{"compound": "a-SiPN (atomic ratio Si:P:N = 47:22:31, 2.253 g/cc)", "method": "ML-r2SCAN+rVV10", "remark": "a learned potential made the glass", "formation energy [eV/atom]": -0.4}
{"compound": "a-MoCoN (atomic ratio Mo:Co:N = 80:13:7)", "method": "ML-r2SCAN", "remark": "a learned potential made the glass", "formation energy [eV/atom]": 0.2}
{"compound": "a-AgAsSe (atomic ratio Ag:As:Se = 9:57:34)", "method": "ML-r2SCAN+rVV10", "remark": "a learned potential made the glass", "formation energy [eV/atom]": 0.1}
{"compound": "amorphous Fe49N34C17 at 2.785 g/cm³", "method": "ML-r2SCAN+rVV10", "remark": "a learned potential made the glass", "formation energy [eV/atom]": 0.2}
{"compound": "a-Ga–B–Zn–O (30.5 at.% Ga, 6.5 at.% B, 3.7 at.% Zn and 59.3 at.% O)", "method": "ML-r2SCAN+rVV10", "remark": "a learned potential made the glass", "formation energy [eV/atom]": -2.1}
{"compound": "a-Si–Y–Al–O (18.5 at.% Si, 14.9 at.% Y, 2.9 at.% Al and 63.7 at.% O)", "method": "ML-r2SCAN+rVV10", "remark": "a learned potential made the glass", "formation energy [eV/atom]": -3.4}
{"compound": "a-Hf–Ge–Ti–Zr–O (20.7 at.% Hf, 4.7 at.% Ge, 4.3 at.% Ti, 3.7 at.% Zr and 66.7 at.% O)", "method": "ML-r2SCAN+rVV10", "remark": "a learned potential made the glass", "formation energy [eV/atom]": -3.4}
{"compound": "ZrFe amorphous alloy (atomic ratio Zr:Fe = 68:32)", "method": "ML-r2SCAN", "remark": "a learned potential made the glass", "formation energy [eV/atom]": 0.1}
{"compound": "CoTiB amorphous alloy (atomic ratio Co:Ti:B = 57:13:30)", "method": "ML-r2SCAN", "remark": "a learned potential made the glass", "formation energy [eV/atom]": -0.2}
{"compound": "a-Ge–Zr–Bi–O (25.8 at.% Ge, 4.4 at.% Zr, 3.7 at.% Bi and 66 at.% O)", "method": "ML-r2SCAN+rVV10", "remark": "a learned potential made the glass", "formation energy [eV/atom]": -1.9}
{"compound": "amorphous Pb86Sr14 oxide", "method": "ML-r2SCAN+rVV10", "remark": "a learned potential made the glass", "formation energy [eV/atom]": -1.4}
{"compound": "amorphous Bi79Zr21 oxide", "method": "ML-r2SCAN+rVV10", "remark": "a learned potential made the glass", "formation energy [eV/atom]": -1.9}
{"compound": "a-ZrH (atomic ratio Zr:H = 94:6, 2.313 g/cc)", "method": "ML-r2SCAN+rVV10", "remark": "a learned potential made the glass", "formation energy [eV/atom]": 0.1}
{"compound": "FeSc amorphous alloy (atomic ratio Fe:Sc = 85:15)", "method": "ML-r2SCAN", "remark": "a learned potential made the glass", "formation energy [eV/atom]": 0.1}
{"compound": "a-Si–Al–Ca–O–N (31.6 at.% Si, 8.7 at.% Al, 1.2 at.% Ca, 20.5 at.% O and 38 at.% N)", "method": "ML-r2SCAN+rVV10", "remark": "a learned potential made the glass", "formation energy [eV/atom]": -1.7}
{"compound": "a-Sn–Si–Zn–O (17.9 at.% Sn, 11.9 at.% Si, 5.3 at.% Zn and 64.9 at.% O)", "method": "ML-r2SCAN+rVV10", "remark": "a learned potential made the glass", "formation energy [eV/atom]": -2.1}
{"compound": "a-Si–Ta–Hf–O (16.6 at.% Si, 11.9 at.% Ta, 2.8 at.% Hf and 68.7 at.% O)", "method": "ML-r2SCAN+rVV10", "remark": "a learned potential made the glass", "formation energy [eV/atom]": -3.0}
{"compound": "a-GaGeTe (atomic ratio Ga:Ge:Te = 15:25:60)", "method": "ML-r2SCAN+rVV10", "remark": "a learned potential made the glass", "formation energy [eV/atom]": -0.1}
{"compound": "a-B–Al–O–N (24.4 at.% B, 18.4 at.% Al, 43.5 at.% O and 13.7 at.% N)", "method": "ML-r2SCAN+rVV10", "remark": "a learned potential made the glass", "formation energy [eV/atom]": -2.3}
{"compound": "a-Si–Al–O–N (30.2 at.% Si, 13.6 at.% Al, 7.3 at.% O and 48.9 at.% N)", "method": "ML-r2SCAN+rVV10", "remark": "a learned potential made the glass", "formation energy [eV/atom]": -1.4}
{"compound": "amorphous Hf54Sr46 oxynitride with 17% N", "method": "ML-r2SCAN+rVV10", "remark": "a learned potential made the glass", "formation energy [eV/atom]": -3.2}
{"compound": "amorphous Hf55Ta45 oxide", "method": "ML-r2SCAN+rVV10", "remark": "a learned potential made the glass", "formation energy [eV/atom]": -3.4}
{"compound": "a-La–Mg–O (30.1 at.% La, 12.3 at.% Mg and 57.5 at.% O)", "method": "ML-r2SCAN+rVV10", "remark": "a learned potential made the glass", "formation energy [eV/atom]": -3.4}
{"compound": "a-Si–Mg–O–N (22.1 at.% Si, 18.9 at.% Mg, 50.7 at.% O and 8.3 at.% N)", "method": "ML-r2SCAN+rVV10", "remark": "a learned potential made the glass", "formation energy [eV/atom]": -2.7}
{"compound": "MoTa amorphous alloy (atomic ratio Mo:Ta = 69:31)", "method": "ML-r2SCAN", "remark": "a learned potential made the glass", "formation energy [eV/atom]": 0.2}
{"compound": "CuYSi amorphous alloy (atomic ratio Cu:Y:Si = 75:6:19)", "method": "ML-r2SCAN", "remark": "a learned potential made the glass", "formation energy [eV/atom]": -0.1}
{"compound": "a-NiH (atomic ratio Ni:H = 81:19, 2.476 g/cc)", "method": "ML-r2SCAN+rVV10", "remark": "a learned potential made the glass", "formation energy [eV/atom]": 0.3}
{"compound": "a-Ga–W–Zn–O (19.8 at.% Ga, 8.4 at.% W, 8.4 at.% Zn and 63.4 at.% O)", "method": "ML-r2SCAN+rVV10", "remark": "a learned potential made the glass", "formation energy [eV/atom]": -2.0}
{"compound": "a-Zn–B–Sn–W–O (23.5 at.% Zn, 10.1 at.% B, 5.9 at.% Sn, 2.5 at.% W and 58 at.% O)", "method": "ML-r2SCAN+rVV10", "remark": "a learned potential made the glass", "formation energy [eV/atom]": -1.9}
{"compound": "a-P–Zn–Sn–O (19.3 at.% P, 9.3 at.% Zn, 4.7 at.% Sn and 66.8 at.% O)", "method": "ML-r2SCAN+rVV10", "remark": "a learned potential made the glass", "formation energy [eV/atom]": -2.2}
{"compound": "a-SiSeS (atomic ratio Si:Se:S = 30:33:37)", "method": "ML-r2SCAN+rVV10", "remark": "a learned potential made the glass", "formation energy [eV/atom]": -0.5}
{"compound": "a-SiCNO (atomic ratio Si:C:N:O = 16:69:3:12, 2.250 g/cc)", "method": "ML-r2SCAN+rVV10", "remark": "a learned potential made the glass", "formation energy [eV/atom]": 0.0}